These calculated values have been blurred a little, so none is exact

formula; symmetry; system; method; remark; result
zinc-blende ZnSe; F-43m; In on Zn's site next to Li on Zn's site; approximate HSE06; -; binding energy (positive if they attract) (In_Zn(+1) + Li_Zn(-1) → In_Zn–Li_Zn(0)) 0.62 eV
monoclinic HfO2; -; first-neighbour pair formed by Nb on the Hf sublattice and La at a site normally held by Hf; approximate HSE06; -; binding energy (attraction positive) for La_Hf(-1) + Nb_Hf(+1) → La_Hf–Nb_Hf(0) 0.71 eV
Hf0.5Zr0.5O2 in hafnia's polar orthorhombic form, with Hf and Zr in alternate (001) planes; -; single Sc atom replacing Hf next to a vacancy left by a missing O atom; approximate HSE06; -; binding energy (attraction positive) for Sc_Hf(-1) + v_O(-2) → Sc_Hf–v_O(-3) -0.23 eV
wurtzite ZnO; -; Mg on the Zn sublattice directly beside the S_O substitutional defect; approximate HSE06; -; binding energy (attraction positive) for Mg_Zn(0) + S_O(0) → Mg_Zn–S_O(0) 0.18 eV
4H-SiC; -; P at a site normally held by Si next to a single Ga atom replacing Si; approximate HSE06; -; fixed-charge binding energy for Ga_Si(-1) + P_Si(+1) → Ga_Si–P_Si(0) 0.84 eV
alpha-quartz SiO2; P3221; complex of a single C atom replacing Si and the V_O defect at nearest-neighbour separation; approximate HSE06; "C_Si–v_O(0) may not be converged; C_Si–v_O(0) has rearranged away from the named sites"; binding energy (positive if they attract) (between neutral defects) 0.26 eV
germanium; -; V_Ge vacancy paired with a missing germanium atom; approximate HSE06; v_Ge–v_Ge(0) may not be converged; defect-pair binding energy for v_Ge(0) + v_Ge(0) → v_Ge–v_Ge(0) 1.8 eV
β-Ga2O3; C2/m; Si_Ga-H_i pair; approximate HSE06; -; binding energy (positive if they attract) (Fermi level at the host's own trapped hole's level) -0.12 eV
diamond cubic Si; Fd-3m; Pt-on-Si substitution directly beside Na at an interstitial site; approximate HSE06; -; complex binding energy for total charge -1 0.6 eV
monoclinic ZrO2; -; Nb on the Zr sublattice directly beside a single O vacancy; approximate HSE06; -; binding energy (positive if they attract) (Nb_Zr(+1) + v_O(+2) → Nb_Zr–v_O(+3)) 0.11 eV
α-Al2O3; -; substitutional C on the Al site next to C at a site normally held by O; approximate HSE06; a level of C_Al–C_O may be missing; neutral-state association energy 4.95 eV
bixbyite In2O3; Ia-3; Si on In's site next to Zr on In's site; approximate HSE06; -; binding energy when E_F lies at mid-gap -0.16 eV